Neural-network predictions for materials that may not exist (not simulated directly)

Crystal & Space group & Theory & Result \\
\hline
cubic Sr$_{2}$ZnMoO$_{6}$ & - & ML-DFT (r2SCAN) & hydrostatic bulk modulus 151 GPa \\
Fe3Pb2 & R-3m & ML-DFT (r2SCAN) & mean interband ε2 from 800 to 2500 nm 37.2 \\